Surrogate-model predictions

Q: What does ML-estimated r²SCAN+rVV10 give for Pnma Ni2Si(100) on P42/nmc ZrO2(001) (remark: this method failed a lab check: work of separation)?
A: The work of separation is 1.7 J/m².